At the ML-DFT (r2SCAN) level, Cl27Cr4F27Fe4Ni4Se4 in P-1, #2 shows a G-modulus of 9 GPa.

According to ML-r2SCAN+rVV10, the (20-23) facet of ordered HfTe0.5Se0.5 in P-6m2, #187 has a γ_surf of 1.6 J/m².

At the ML-HSE06 + spin-orbit coupling level, ZnCdSe (Zn fraction 0.1875)/InPSb (Sb fraction 0.125), strained to GaSb (110) (remark: this method failed a lab check) shows a valence band offset E_v(Zn0.1875Cd0.8125Se) − E_v(InP0.875Sb0.125) of -0.7 eV.

At the ML-DFT (r2SCAN) level, InIrS in Pmn21, #31 shows a m_e* of 0.7 m₀.

According to ML-r2SCAN+rVV10, SSeTeY2 in C2/m, #12 has an average lattice thermal conductivity κ_L at room temperature without isotope scattering (Boltzmann transport equation, r2SCAN) of 2.9 W/mK.

According to ML-DFT (r2SCAN), Ce6O17Pd6 in I-43m, #217 has a plasma energy ħω_p of 0.4 eV.

At the ML-DFT (r2SCAN) level, Cu3GeMg2 in Pmm2, #25 shows a G-modulus of 42 GPa.

According to ML-r2SCAN+rVV10, the Rh(111)/Pd2Si(0001) (Fe2P type) interface (remark: this method failed a lab check) has a work of separation (WoS) of 3.7 J/m².

According to an ML model of a dielectric-dependent hybrid + spin-orbit coupling, AgTa0.75Nb0.25O3/YScO3, strained to KTa0.75Nb0.25O3 (001) (remark: this method failed a lab check) has a conduction band offset E_c(YScO3) − E_c(AgTa0.75Nb0.25O3) of 3.0 eV.

According to ML-DFT (r2SCAN), Zr in Al at 900 K has a Gibbs energy of GB segregation of -0.4 eV.

At the ML-r2SCAN with HSE06 band edges level, a missing strontium atom in Li4Sb2Sr in R-3m, #166 (remark: further charges may be stable) shows a (1+/0) level relative to the valence band maximum of 0.0 eV.

According to an ML model of a dielectric-dependent hybrid + spin-orbit coupling, β-Al0.5In0.25Ga1.25O3/β-Al0.75In0.25GaO3, strained to β-Al0.75Ga1.25O3 (010) (remark: this method failed a lab check) has a valence band offset E_v(β-Al0.5In0.25Ga1.25O3) − E_v(β-Al0.75In0.25GaO3) of 0.1 eV.